Neither calculated nor measured, every value below is a machine-learned model's estimate of what the named method would find. Some random noise has been added.

The entry for a single O interstitial at the interface between Y and SiGe(001) (remark: an idealized interface) records the surrogate r2SCAN best-site segregation energy (interface minus semiconductor interior) as -4.0 eV.
For the Cr3Si/SiGe(001) interface with an interstitial Zr atom (remark: an idealized interface), the segregation energy (energy change on moving the dopant from inside the semiconductor to its most stable interface site) expected from surrogate r2SCAN is -2.6 eV.
Based on surrogate r2SCAN, the segregation energy (final minus initial energy as the dopant leaves the semiconductor interior for the best interface site) for Au at an interstitial site at the interface of Si(001) with an overlayer of YZn (remark: an idealized interface) is estimated at -3.6 eV.
Modelling a single Ti interstitial at the interface of Au (fcc) on SiGe(001) (remark: an idealized interface) with surrogate r2SCAN, one finds that the interface segregation energy (referenced to the dopant inside the semiconductor, negative if the best interface site attracts it) is about -1.6 eV.
Applied to Sb at a site normally held by Si at the junction of YPt2 and Si(001) (remark: an idealized interface), surrogate r2SCAN gives the interfacial dopant segregation energy as about -0.8 eV.
As for Hf at an interstitial site where Zr3Ga2 (relaxed from COD 1522710) meets Si(001) (remark: an idealized interface), the solute segregation energy (energy with the dopant at its preferred interface site less that with it in the semiconductor) with surrogate r2SCAN comes out at about -1.7 eV.
Next is an interface between Pt and Ge(111) containing Te on a host lattice site (remark: an idealized interface), where surrogate r2SCAN puts the segregation energy (dopant energy at the best interface site minus that inside the semiconductor) at -2.0 eV.
Note that the surrogate r2SCAN energy of segregation (dopant at the optimal interface site minus dopant in the semiconductor) for the Mn interstitial at the boundary between Ge(001) and a film of RhGe (remark: an idealized interface) is about -3.29 eV.
Next is Se on the Si sublattice at the interface that Si(001) forms with HfGe (remark: an idealized interface), where surrogate r2SCAN puts the interfacial segregation energy at -2.24 eV.
Modelling substitutional Bi on the Si site placed at the La-on-Si(001) interface (remark: an idealized interface) with surrogate r2SCAN, one finds that the segregation energy (final minus initial energy as the dopant leaves the semiconductor interior for the best interface site) is about -1.8 eV.
The surrogate r2SCAN functional places the segregation energy (minimum dopant energy over interface sites minus its energy within the semiconductor) for As on a host lattice site where NbCrN meets Si(001) (remark: an idealized interface) at -1.3 eV.
For the interfacial segregation energy of the Nb (bcc)/Si(110) interface with vanadium at an interstitial site (remark: an idealized interface), surrogate r2SCAN yields -2.6 eV.
For an interface between Cu and Si(110) containing the Mo_i defect (remark: an idealized interface), the surrogate r2SCAN segregation energy (minimum dopant energy over interface sites minus its energy within the semiconductor) is -2.0 eV.
For reference, the surrogate r2SCAN segregation energy for an interstitial C atom placed at the YZn (relaxed from COD 1541248)-on-Si(110) interface (remark: an idealized interface) is -2.1 eV.
